Machine-learning estimates for known or invented materials:

ML-r²SCAN+rVV10 run on ML InSe on a Ti₂CCl₂ electrode finished: energy per unit area to separate the interface into unrelaxed slabs = 0.2 J m⁻²
ML-r²SCAN+D3 run on amorphous Si37As15Se48 (remark: a learned potential made the glass) finished: form. energy = -0.2 eV/atom
ML-HSE06 + SOC run on In₀.₂₅Al₀.₂₅Ga₀.₅As₀.₂₅Sb₀.₇₅/AlP heterojunction (substrate: InP(001)) (remark: this method failed a lab check) finished: conduction band lineup (AlP measured from In₀.₂₅Al₀.₂₅Ga₀.₅As₀.₂₅Sb₀.₇₅) = -0.5 eV
ML-DFT (r2SCAN) run on Ag1 Ba1 F4 (C2/c) finished: clamped-ion dielectric permittivity ε(∞) = 2.8